Estimated by a model fitted to DFT

ML-predicted HSE06 gives the complex formed by arsenic at the tungsten position and zinc at the tungsten position (AsW–ZnW) in 2H-tungsten diselenide a binding energy (positive if they attract) (between neutral defects) of 0.49 eV.
ML-predicted HSE06 gives the complex formed by gallium at the tin position and interstitial manganese ($\mathrm{Ga_{Sn}}$–$\mathrm{Mn_{i}}$) in α-tin monoxide (space group P4/nmm, #129) a binding energy (positive if they attract) (Fermi level at the conduction band's bottom) of 0.82 eV.
ML-estimated HSE06 predicts that the complex formed by aluminum at the carbon position and interstitial fluorine ($\mathrm{Al_{C}}$–$\mathrm{F_{i}}$) in 4H-silicon carbide has a binding energy (positive if they attract) (Fermi level at the conduction band's bottom) of 0.05 eV.
surrogate HSE06 gives K on Zr's site next to interstitial vanadium (V, which isn't a vacancy) in monoclinic ZrO2 (space group P21/c) (remark: shallow levels aren't counted) a transition level above valence band (+2/0) of 1.08 eV.
ML-estimated HSE06 predicts that the complex formed by substitutional tellurium and interstitial iron ($\mathrm{Te_{Si}}$–$\mathrm{Fe_{i}}$) in silicon-I (remark: shallow levels aren't counted) has a transition level above valence band (+2/+1) of 0.56 eV.
estimated HSE06 gives the complex formed by zirconium at the hafnium position and interstitial beryllium ($\mathrm{Zr_{Hf}}$–$\mathrm{Be_{i}}$) in o-hafnium oxide (space group Pca2$_1$, #29) a binding energy (positive if they attract) (between neutral defects) of 0.1 eV.
surrogate HSE06 gives the complex formed by calcium at the indium position and nitrogen at the oxygen position (CaIn–NO) in bixbyite indium oxide (remark: shallow levels aren't counted) a transition level above valence band (+3/+2) of 1.23 eV.
surrogate HSE06 gives the complex formed by arsenic at the nitrogen position and iron at the aluminum position (AsN–FeAl) in wurtzite aluminum nitride (space group P6$_3$mc, #186) (remark: shallow levels aren't counted) a transition level above valence band (+4/+3) of 0.09 eV.
ML-r²SCAN gives interstitial aluminum ($\mathrm{Al_{i}}$) diffusion in β-gallium oxide (q=+1) a migration barrier of 1.02 eV.
ML-predicted HSE06 predicts that the complex formed by aluminum at the yttrium position and tin at the yttrium position (AlY–SnY) in cubic yttrium oxide has a binding energy (positive if they attract) (Al_Y(+1) + Sn_Y(+1) → Al_Y–Sn_Y(+2)) of 0.25 eV.
ML-estimated HSE06 gives the complex formed by chlorine at the selenium position and phosphorus at the zinc position (ClSe–PZn) in zinc-blende ZnSe (space group F-43m, #216) a binding energy (positive if they attract) (Cl_Se(+1) + P_Zn(+1) → Cl_Se–P_Zn(+2)) of -0.03 eV.
surrogate HSE06 gives Be on B's site next to S on N's site in h-BN (space group P63/mmc) a binding energy (positive if they attract) (Be_B(-1) + S_N(+1) → Be_B–S_N(0)) of 1.72 eV.
estimated HSE06 gives Hf on Ga's site next to interstitial F in wurtzite GaN (space group P63mc) (remark: shallow levels aren't counted) a transition level above valence band (+2/+1) of 0.21 eV.
ML-HSE06 gives Ta on Sc's site next to interstitial Fe in cubic Sc2O3 (space group Ia-3) a binding energy (positive if they attract) (Ta_Sc(-1) + Fe_i(0) → Ta_Sc–Fe_i(-1)) of 0.86 eV.
surrogate r²SCAN predicts that interstitial silver ($\mathrm{Ag_{i}}$) diffusion in rock-salt magnesium oxide (q=+2) has a migration barrier of 0.92 eV.
estimated HSE06 predicts that C on La's site next to Sr on La's site in rhombohedral LaAlO3 (space group R-3c) has a binding energy (positive if they attract) (C_La(+3) + Sr_La(-1) → C_La–Sr_La(+2)) of 0.8 eV.
ML-HSE06 predicts that the complex formed by lanthanum at the indium position and a phosphorus-on-indium antisite (LaIn–PIn) in zinc-blende indium phosphide has a binding energy (positive if they attract) (La_In(0) + P_In(+2) → La_In–P_In(+2)) of 0.26 eV.
ML-estimated HSE06 predicts that the complex formed by silver at the gallium position and a phosphorus-on-gallium antisite (AgGa–PGa) in 3C-gallium phosphide has a binding energy (positive if they attract) (Ag_Ga(-2) + P_Ga(0) → Ag_Ga–P_Ga(-2)) of 0.3 eV.
ML-predicted HSE06 predicts that B on Si's site next to interstitial Be in zinc-blende SiGe (space group F-43m) (an ordered alloy) (remark: shallow levels aren't counted) has a transition level above valence band (+1/-1) of 0.72 eV.
ML-estimated r²SCAN predicts that Cr migration by the vacancy mechanism in C (space group Fd-3m) (diamond-cubic, on C's site, paired with a vacancy of C, charge -2) has a migration barrier of 7.39 eV.
ML-estimated HSE06 gives the complex formed by germanium at the gallium position and interstitial copper ($\mathrm{Ge_{Ga}}$–$\mathrm{Cu_{i}}$) in zinc-blende gallium antimonide a binding energy (positive if they attract) (Ge_Ga(+1) + Cu_i(+1) → Ge_Ga–Cu_i(+2)) of -0.23 eV.
ML-HSE06 predicts that the complex formed by silicon at the molybdenum position and tungsten at the molybdenum position (SiMo–WMo) in molybdenite (molybdenum disulfide) (space group P6$_3$/mmc, #194) has a binding energy (positive if they attract) (Si_Mo(-2) + W_Mo(0) → Si_Mo–W_Mo(-2)) of -0.17 eV.
estimated r²SCAN gives interstitial bromine ($\mathrm{Br_{i}}$) diffusion in zinc-blende cadmium telluride (q=+3) a migration barrier of 0.9 eV.
ML-predicted HSE06 gives the complex formed by lithium at the aluminum position and magnesium at the aluminum position (LiAl–MgAl) in corundum (alumina) (remark: shallow levels aren't counted) a transition level above valence band (+2/+1) of 0.1 eV.
surrogate r²SCAN predicts that Cr migration by the vacancy mechanism in TaC (space group Fm-3m) (rock-salt, on Ta's site, paired with a vacancy of Ta) has a migration barrier of 4.77 eV.
estimated HSE06 predicts that Nb on Ga's site next to P on As's site in zinc-blende GaAs (space group F-43m) (remark: shallow levels aren't counted) has a transition level below conduction band (+2/+1) of 1.04 eV.
ML-predicted HSE06 gives the complex formed by carbon at the oxygen position and gallium at the oxygen position (CO–GaO) in hexagonal lanthanum oxide (space group P-3m1, #164) (remark: shallow levels aren't counted) a transition level above valence band (-2/-3) of 4.2 eV.
ML-predicted HSE06 predicts that the complex formed by silver at the tungsten position and gallium at the tungsten position (AgW–GaW) in 2H-tungsten disulfide (space group P6$_3$/mmc, #194) has a binding energy (positive if they attract) (Fermi level at the conduction band's bottom) of -1.47 eV.